Q: What does ML-r²SCAN give for the (201) facet of Ni4HfSe2 (P42/mnm)?
A: The work function φ is 4.42 eV.

Task: estimate the ML-r²SCAN result for the (001) facet of Al3CuSc4 (P4/mmm).
Answer: work function φ 3.91 eV